Surrogate-model predictions for materials that may not exist.

[ML-DFT-HSE06] Ba2As7I(001) surface (space group P21/m, monoclinic), from the bulk band edges: ionisation energy = 4.7 eV
[ML-DFT-r2SCAN] V6Sn2GeB3W (space group Pmm2, orthorhombic): predicted energy band gap = 0.0 eV
[ML-r²SCAN+rVV10] melt-quenched amorphous indium-tellurium-selenium (18 at.% In, 51 at.% Te and 31 at.% Se) (remark: a learned potential made the glass): modulus of elasticity = 23 GPa
[ML-r²SCAN+rVV10 with HSE06 band edges] BiSbTe3 (space group R3m, rhombohedral), Cr replacing Bi, under the most favorable growth conditions for the defect (remark: further charges may be stable): E_form (E_F at midgap) = 0.3 eV
[ML-r²SCAN with HSE06 band edges] TiP2O7 (space group C2/c, monoclinic), Ti vacancy, under the most favorable growth conditions for the defect (remark: further charges may be stable): E_form (E_F at midgap) = 7.3 eV
[ML-HSE06 with spin–orbit coupling] Hg0.125Mg0.875S/MgS0.75Se0.125Te0.125 heterostructure grown on GaAs(001) (remark: this method failed a lab check): conduction-band offset (MgS0.75Se0.125Te0.125 minus Hg0.125Mg0.875S) = 0.6 eV
[ML-r²SCAN+rVV10] bilayer NiTe (remark: this method failed a lab check): work of separation = 0.61 J/m²
[ML-DFT-r2SCAN] melt-quenched amorphous Si-Y-Al-O (cation ratio Si:Y:Al = 63:28:9) (remark: a learned potential made the glass): predicted E_gap (incl. tail states) = 4.7 eV
[ML-DFT-HSE06] Li12Ti3Zn3Br6N8 (space group C2, monoclinic): predicted energy band gap = 3.6 eV
[ML-DFT-r2SCAN] CaCu2Si (space group P21/c, monoclinic), neutral Ca vacancy, Ca-rich conditions: defect formation energy = 2.5 eV
[ML-r²SCAN+rVV10] Ag (111)/LiCl (110) (rock salt type) (remark: this method failed a lab check): work of separation = 0.5 J/m²
[ML-r²SCAN+rVV10] Ta3SeIF6 (space group P3m1, trigonal): formation energy = -2.5 eV atom⁻¹
[ML-DFT-r2SCAN] Ni8Ga4N (space group P4/mmm, tetragonal): predicted energy band gap = 0.0 eV
[ML-r²SCAN+rVV10 with HSE06 band edges] I41/amd Mo2N(001) on F-43m SiC(110) (remark: this method failed a lab check): E_c − E_F at the interface = 0.7 eV
[ML-DFT-r2SCAN] Mg2Zn2In2Ga9Ir9 (space group P4/mmm, tetragonal): ħω_p = 4.0 eV
[ML-DFT-r2SCAN] Gd2Ti2O7(011) surface (space group Ama2, orthorhombic): surface formation energy = 1.1 J/m²
[ML-HSE06 with spin–orbit coupling] Al0.9375Ga0.0625As0.375P0.625/GaAs heterostructure grown on InP(001) (remark: this method failed a lab check): conduction-band offset (GaAs minus Al0.9375Ga0.0625As0.375P0.625) = -0.1 eV
[ML-HSE06 with spin–orbit coupling] Al0.25Ga0.75P/GaAs0.1875P0.8125 on GaP(001) (remark: this method failed a lab check): conduction-band offset (GaAs0.1875P0.8125 minus Al0.25Ga0.75P) = 0.1 eV
[ML-DFT-r2SCAN] Sc3Si2Ni5Sn3Pt4 (space group Pc, monoclinic): predicted energy band gap = 0.0 eV
[ML-DFT-r2SCAN] Cu (space group Fm-3m), dilute Te solute: impurity solution energy relative to its pure element = 1.3 eV
[ML-DFT-r2SCAN] Ca4AlZnAg11 (space group Fm-3m): predicted energy band gap = 0.0 eV
[ML-DFT-r2SCAN] ordered Na0.5Li0.5Ti4N5 (space group P-3m1, trigonal): formation energy = -1.7 eV atom⁻¹
[ML-r²SCAN+rVV10] KLaO2 (0001) [R-3m] deposited on GaN (11-20) [P63mc] (remark: this method failed a lab check): work of separation = 0.3 J/m²
[ML-DFT-r2SCAN] CsKSnF6 (space group P312): rigidity modulus = 7 GPa
[ML-r²SCAN+U] LaYAg2O6 (space group P1, triclinic): predicted energy band gap = 0.8 eV
[ML-DFT-HSE06] Co2Ni4Ge3 (space group P4/nmm, tetragonal): predicted energy band gap = 0.0 eV
[ML-r²SCAN+rVV10] Na(110) on ZrO2(110) (polar orthorhombic hafnia structure) (remark: this method failed a lab check): work of separation = 1.0 J/m²
[ML-r²SCAN+rVV10] Lu4O4Se3 (space group Amm2): rigidity modulus = 44 GPa
[ML-r²SCAN+rVV10] Li3Ga3GeTe4Se4 (space group P-4, tetragonal): compression modulus = 31 GPa
[ML-DFT-HSE06] KNbS5 (space group P21/c), S vacancy (remark: further charges may be stable): (1+/0) level relative to the valence band maximum = 0.1 eV
[ML-RPBE] Zr4CN(110) surface (space group I41md, tetragonal): RPBE ΔE_ads(*H) = -1.1 eV
[an ML model of a dielectric-dependent hybrid with spin–orbit coupling] β-Al0.25In0.25Ga1.5O3/β-Al1.25Ga0.75O3 on β-AlGaO3(−201) (remark: this method failed a lab check): valence-band offset (β-Al0.25In0.25Ga1.5O3 minus β-Al1.25Ga0.75O3) = 0.5 eV